Machine-learning estimates, not calculations

{"compound": "monoclinic HfO2", "system": "barium atom occupying a hafnium site next to copper in place of one hafnium atom", "method": "ML-predicted HSE06", "energy lowering upon pairing, Ba_Hf(-2) + Cu_Hf(-1) → Ba_Hf–Cu_Hf(-3) [eV]": 1.07}
{"compound": "α-quartz GeO2", "system": "Se on O's site next to Ti on Ge's site", "method": "ML-predicted HSE06", "equilibrium binding energy at the conduction band's bottom [eV]": -0.04}
{"compound": "α-quartz SiO2", "system": "extra, interstitial K atom beside substitutional P on the O sublattice", "method": "ML-estimated HSE06", "defect-pair binding energy for P_O(-1) + K_i(-1) → P_O–K_i(-2) [eV]": 0.2}
{"compound": "4H-SiC", "system": "nearest-neighbor pair of Sc replacing a C atom and Ge on the Si site", "method": "ML-estimated HSE06", "energy gain upon Ge_Si(0) + Sc_C(+2) → Ge_Si–Sc_C(+2) [eV]": 0.26}